Surrogate-model predictions

ML-estimated r²SCAN+rVV10 predicts that LaSe(100) [Fm-3m] on an YCuS2(100) [Pnma] substrate (remark: this method failed a lab check: work of separation) has an interfacial work of separation of 0.78 J/m². ML-estimated r²SCAN+rVV10 gives MoB2(10-11) [R-3m] on a NdSe(100) [Fm-3m] substrate an interfacial work of separation of 2.31 J/m². ML-estimated r²SCAN+rVV10 predicts that PdHg(101) [P4/mmm] on a Pd2B(010) [Pnnm] substrate has an interfacial work of separation of 2.6 J/m². ML-estimated r²SCAN+rVV10 gives I41/amd Sn(100) on I-42d CuInTe2(103) (remark: this method failed a lab check: work of separation) an interfacial work of separation of 0.71 J/m². ML-estimated r²SCAN+rVV10 predicts that NiAs(10-10) [P6_3/mmc] on a LuRh2(111) [Fd-3m] substrate has an interfacial work of separation of 2.93 J/m². ML-estimated r²SCAN+rVV10 predicts that ScPtSb(100) [F-43m] on a CuInO2(01-12) [R-3m] substrate has an interfacial work of separation of 1.47 J/m². ML-estimated r²SCAN+rVV10 predicts that Y2C(0001) [R-3m] on a Be(0001) [P6_3/mmc] substrate has an interfacial work of separation of 2.87 J/m². ML-estimated r²SCAN+rVV10 gives TiTe2(0001) [P-3m1] on a Ti2AlC(0001) [P6_3/mmc] substrate an interfacial work of separation of 2.36 J/m². ML-estimated r²SCAN+rVV10 predicts that Fm-3m ZrO2(111) on P-31m InSiTe3(0001) has an interfacial work of separation of 0.31 J/m². ML-estimated r²SCAN+rVV10 predicts that YCu5(10-10) [P6/mmm] on an Ag(110) [Fm-3m] substrate has an interfacial work of separation of 2.38 J/m². ML-estimated r²SCAN+rVV10 gives CsPbCl3(100) [Pm-3m] on a BaB2Se6(001) [Cmce] substrate an interfacial work of separation of 0.31 J/m². ML-estimated r²SCAN+rVV10 gives NdPt2(111) [Fd-3m] on a BaPd(010) [Cmcm] substrate an interfacial work of separation of 1.81 J/m². ML-estimated r²SCAN+rVV10 predicts that BiPO4(10-10) [P3_121] on a KAs(001) [P2_12_12_1] substrate has an interfacial work of separation of 1.15 J/m². ML-estimated r²SCAN+rVV10 gives ThTe(100) [Pm-3m] on an YSi(001) [Cmcm] substrate an interfacial work of separation of 2.4 J/m². ML-estimated r²SCAN+rVV10 predicts that Ti2InN(0001) [P6_3/mmc] on a Ta2Si(101) [I4/mcm] substrate has an interfacial work of separation of 4.25 J/m². ML-estimated r²SCAN+rVV10 predicts that LaPb3(100) [Pm-3m] on a RbLaO2(0001) [R-3m] substrate (remark: this method failed a lab check: work of separation) has an interfacial work of separation of 0.38 J/m². ML-estimated r²SCAN+rVV10 gives CuSe2(010) [Pnnm] on a KLaO2(0001) [R-3m] substrate (remark: this method failed a lab check: work of separation) an interfacial work of separation of 0.3 J/m². ML-estimated r²SCAN+rVV10 predicts that Al(001) deposited on TaN-terminated Ta2N(10−11) (remark: this method has passed no lab check, and failed one on pairs that react) has an interfacial work of separation of 2.45 J/m². ML-estimated r²SCAN+rVV10 predicts that WN(0001) [P-6m2] on a Li(111) [Im-3m] substrate has an interfacial work of separation of 4.85 J/m². ML-estimated r²SCAN+rVV10 predicts that CrO2(100) [P4_2/mnm] on an Ag(110) [Fm-3m] substrate has an interfacial work of separation of 1.51 J/m². ML-estimated r²SCAN+rVV10 gives W(110) [Im-3m] on a LuRh2(111) [Fd-3m] substrate an interfacial work of separation of 5.33 J/m². ML-estimated r²SCAN+rVV10 predicts that V3Sn(100) [Pm-3n] on a PtSi(100) [Pnma] substrate has an interfacial work of separation of 3.44 J/m². ML-estimated r²SCAN+rVV10 predicts that YNi2(100) [Fd-3m] on a Cr3C2(100) [Pnma] substrate has an interfacial work of separation of 3.81 J/m². ML-estimated r²SCAN+rVV10 predicts that TiSi2(010) [Cmcm] on a CsF(110) [Fm-3m] substrate (remark: this method failed a lab check: work of separation) has an interfacial work of separation of 0.69 J/m².